* C12H28O4P2Se4 in P-1: ML-r2SCAN+rVV10 shifted to the HSE06 gap optical absorption coefficient for vertical transitions at a wavelength of 589 nm 0.0 per μm
* C18H8O2S2 in P21/c: ML-r2SCAN+rVV10 shifted to the HSE06 gap optical absorption coefficient for vertical transitions at a wavelength of 589 nm 0.7 per μm